Estimates, from a fitted model

For each compound: ML-estimated elastic constant C44 [gigapascals]; ML-estimated volume modulus [GPa]; ML-estimated volume per atom [Å³]
Au0.92Rh0.08, 40 173 16.65
YAl2Cd2Pt6, 61 165 16.79
EuTi2ZnGe3, 57 90 18.56
Co4H, 62 180 9.27
CrCoSb, 67 123 16.17
MgN, 73 106 11.30
Lu4Cd3Cu3O12, 42 140 12.69
NBr, 3.6 7.5 28.0
Cs0.2K0.8Cl, 5.7 17.6 33.1
Gd21Ti8Bi7C12, 42 82 21.4
YRh2B2N, 55 223 12.04